ML-r2SCAN shifted to the HSE06 gap predicts that ScSi2MoRhO13 [No. 2] has an optical constant n at 589 nm of 2.08.
ML-r2SCAN+rVV10 shifted to the HSE06 gap gives Sr3Ti2W2O13 [No. 164] an optical constant n at 589 nm of 2.30.
ML-r2SCAN+rVV10 shifted to the HSE06 gap predicts that CrPu2Cl6 [No. 99] has an optical constant n at 589 nm of 2.07.
ML-r2SCAN shifted to the HSE06 gap predicts that RbH2NbO3Se [No. 8] has an optical constant n at 589 nm of 2.05.
ML-r2SCAN shifted to the HSE06 gap gives CaY2PtO6 [P21/c] an optical constant n at 589 nm of 2.15.
ML-r2SCAN shifted to the HSE06 gap gives W3Se2S4 [No. 164] an optical constant n at 589 nm of 4.07.
ML-r2SCAN shifted to the HSE06 gap predicts that CaMg14ZnO16 [No. 47] has an optical constant n at 589 nm of 1.74.
ML-r2SCAN shifted to the HSE06 gap gives BaY2Ti3O10 [No. 63] an optical constant n at 589 nm of 2.16.
ML-r2SCAN+U shifted to the HSE06 gap predicts that MgMn2Sb4O12 [No. 5] has an optical constant n at 589 nm of 2.05.
ML-r2SCAN shifted to the HSE06 gap gives K2LaNbO6 [No. 148] an optical constant n at 589 nm of 2.04.
an ML model of an independent-particle absorption spectrum (r2SCAN, shifted to HSE06's gap) predicts that Cd6HgTe4Se3 [P-1] has an optical constant n at 589 nm of 3.02.
ML-r2SCAN+rVV10 shifted to the HSE06 gap predicts that Mg(OH)Cl (magnesium hydroxide chloride) [No. 186] has an optical constant n at 589 nm of 1.67.
ML-r2SCAN+U shifted to the HSE06 gap predicts that PbSc2(P2O7)2 [No. 1] has an optical constant n at 589 nm of 1.72.
ML-r2SCAN+rVV10 shifted to the HSE06 gap predicts that InPS3 [No. 12] has an optical constant n at 589 nm of 2.95.
ML-r2SCAN+rVV10 shifted to the HSE06 gap predicts that FrMgAsBr6 [No. 149] has an optical constant n at 589 nm of 2.11.
ML-r2SCAN shifted to the HSE06 gap gives SrAlF5 (strontium aluminum fluoride) [No. 19] an optical constant n at 589 nm of 1.44.
ML-r2SCAN+U+rVV10 shifted to the HSE06 gap gives Ti3SeBr4Cl3 [No. 143] an optical constant n at 589 nm of 2.34.
ML-r2SCAN shifted to the HSE06 gap predicts that RaPd(SeO3)2 [No. 15] has an optical constant n at 589 nm of 1.92.
ML-r2SCAN+rVV10 shifted to the HSE06 gap predicts that NaHgH3 [No. 36] has an optical constant n at 589 nm of 2.21.
ML-r2SCAN shifted to the HSE06 gap predicts that ScInO3 [No. 194] has an optical constant n at 589 nm of 2.03.
ML-r2SCAN shifted to the HSE06 gap predicts that HgGa2SeS3 [No. 1] has an optical constant n at 589 nm of 2.72.
ML-r2SCAN+rVV10 shifted to the HSE06 gap predicts that NaAgNpS3 [No. 19] has an optical constant n at 589 nm of 2.96.
ML-r2SCAN shifted to the HSE06 gap+SOC gives RbLiZnPo2 [I-4m2] an optical constant n at 589 nm of 3.05.
ML-r2SCAN shifted to the HSE06 gap+SOC gives BaFeBi2BO7 [No. 55] an optical constant n at 589 nm of 2.29.